Properties predicted by machine learning for known or invented materials (not calculations)

Task: estimate the ML-r2SCAN with HSE06 band edges result for Sc3RuC4 on 3C-SiC(110) (remark: this method failed a lab check).
Answer: φ_Bn 0.46 eV